Estimates, from a fitted model

Columns: ML-estimated bulk modulus [GPa]; ML-estimated formation enthalpy [eV/atom]
PtH: 215 0.09
V2Ni3S8 (P-1, no. 2): 42.4 -0.71
RbCoO2: 62 -1.47
HoCd3P3: 66 -0.61
Cr3O0.2S3.8: 80 -0.94
Ca0.8Fe2.2O4: 176 -2.08
Mg7Hf3Ge2O17: 159 -3.14
NiF: 104 -1.41
BGe3NaO8: 80 -2.15
Cs0.83Fe1.5824Ba0.1376Se2: 23.2 -0.85
Y6Ta4Co3N: 100 -0.37
KP3: 14.5 -0.31
Ba5Be5O13: 92 -2.78
Nb4Mo3O4F14: 61 -2.72
MnAg: 83 0.02
Li2Ca3Ta2O9: 98 -3.13
Ca2BiNbO6: 105 -2.71
Al4V6O21: 59 -2.69
VMo2GaO8: 120 -2.15
CuIF: 31.4 -0.91
Ba0.4Ca2Zn0.6As2 (I4/mmm, no. 139): 46.5 -1.17
Eu2Si2O7: 129 -3.37
zirconium monogermanide (ZrGe): 130 -0.92
SnAs2O7 (Pa-3, no. 205): 69 -1.56
Sr(HO)2: 31.8 -2.01
Hf2SnGe: 130 -0.64
tritungsten carbide (W3C): 359 -0.04
LiFe0.23Si2B0.77O6 (C2/c, no. 15): 91 -2.87
CrCoGeRu: 216 -0.21
NaLiNd2Mo4O16: 81 -2.52
Ce2Lu2CaPtO9: 150 -3.22
Mn1.2Fe0.8B: 212 -0.32